## Cd(0001) on BaO-ended BaTiO3(001) (cubic perovskite structure)
ML-r2SCAN+rVV10 with HSE06 band edges results
n-type SBH: 1.35 eV

## Sb (0001) bonded to orthorhombic perovskite-structured LaScO3 (010)
ML-r2SCAN+rVV10 with HSE06 band edges results
n-type SBH: 2.94 eV

## CoAl(110) on MgO(110) (rock salt structure)
ML-r2SCAN+rVV10 with HSE06 band edges results
n-type SBH: 2.89 eV

## Al (111) bonded to orthorhombic perovskite-structured LaGaO3 (100)
ML-r2SCAN+rVV10 with HSE06 band edges results
n-type SBH: 1.43 eV

## Rh(111) on NaTaO3(120) (orthorhombic perovskite structure)
ML-r2SCAN+rVV10 with HSE06 band edges results
n-type SBH: 0.72 eV

## Sn (100) bonded to orthorhombic perovskite-structured SrHfO3 (001)
ML-r2SCAN+rVV10 with HSE06 band edges results
n-type SBH: 1.86 eV

## Rh (111) bonded to monazite-structured LaPO4 (010)
ML-r2SCAN+rVV10 with HSE06 band edges results
n-type SBH: 3.99 eV

## Ag (111) bonded to calcite-structured CaCO3 (10−14)
ML-r2SCAN+rVV10 with HSE06 band edges results
n-type SBH: 3.71 eV